Approximate values: calculated results with some random noise added.

When a S–F defect pair (S_O–F_i) in monoclinic HfO2 (remark: S_O–F_i can rearrange into a lower defect; the host may rearrange around F_i(0); F_i can rearrange into a lower defect) is treated with approximate hybrid DFT (HSE06), the binding energy (positive if they attract) (between neutral defects) is 1.41 eV.
Using approximate hybrid DFT (HSE06), we find that the binding energy (positive if they attract) (between neutral defects) for a Sc–Ti defect pair (Sc_Hf–Ti_Hf) in ferroelectric orthorhombic HfO2 is 0.01 eV.
With the approximate hybrid DFT (HSE06) functional, the binding energy (positive if they attract) (between neutral defects) for a B–C defect pair (B_Si–C_Si) in alpha-quartz SiO2 works out to about 0.83 eV.
The approximate hybrid DFT (HSE06) binding energy (positive if they attract) (between neutral defects) for a Ga–Sb defect pair (Ga_Sn–Sb_Sn) in rutile SnO2 is about 2.50 eV.
As for a N–vacancy defect pair (N_O–V_O) in hafnon (HfSiO4), the binding energy (positive if they attract) (between neutral defects) with approximate hybrid DFT (HSE06) comes out at about 1.02 eV.
Q: What is the approximate hybrid DFT (HSE06) binding energy (positive if they attract) (between neutral defects) for a Sr–Zr defect pair (Sr_La–Zr_La) in hexagonal La2O3 (remark: a level of Zr_La(0) may be missing)? A: about 4.77 eV.
Next is a Fe–Be defect pair (Fe_Ga–Be_i) in wurtzite GaN, where approximate hybrid DFT (HSE06) puts the binding energy (positive if they attract) (between neutral defects) at 2.67 eV.
In this work, the binding energy (positive if they attract) (between neutral defects) for a Nb–vacancy defect pair (Nb_W–V_Se) in 2H-WSe2 at the approximate hybrid DFT (HSE06) level is about -0.13 eV.
Approximate hybrid DFT (HSE06) binding energy (positive if they attract) (between neutral defects) for Cu on Ga's site next to Mg on Ga's site in zinc-blende GaAs (F-43m): about -0.18 eV.
Approximate hybrid DFT (HSE06) puts the binding energy (positive if they attract) (between neutral defects) for Ga on Al's site next to Zr on Al's site in wurtzite AlN (P63mc) at 0.24 eV.
As for a Re–vacancy defect pair (Re_W–V_Se) in 2H-WSe2 (P6_3/mmc) (remark: the donor level of Re_W is probably too deep), the binding energy (positive if they attract) (between neutral defects) with approximate hybrid DFT (HSE06) comes out at about 0.84 eV.
The binding energy (positive if they attract) (between neutral defects) obtained with approximate hybrid DFT (HSE06) for a Ga–Si defect pair (Ga_Al–Si_Al) in wurtzite AlN is about 0.0 eV.
Evaluating the binding energy (positive if they attract) (between neutral defects) for As on Ge's site next to interstitial H in rutile GeO2 (P42/mnm) with approximate hybrid DFT (HSE06) gives about 1.19 eV.
For reference, the approximate hybrid DFT (HSE06) binding energy (positive if they attract) (between neutral defects) for a Cl–Ta defect pair (Cl_S–Ta_W) in 2H-WS2 is about 1.88 eV.
The approximate hybrid DFT (HSE06) number for the binding energy (positive if they attract) (between neutral defects) of a Ge–Zn defect pair (Ge_Ga–Zn_Ga) in β-Ga2O3 (C2/m) is 3.67 eV.
System: Al on In's site next to Hf on In's site in bixbyite In2O3 (Ia-3); functional: approximate hybrid DFT (HSE06); binding energy (positive if they attract) (between neutral defects): about 0.03 eV.
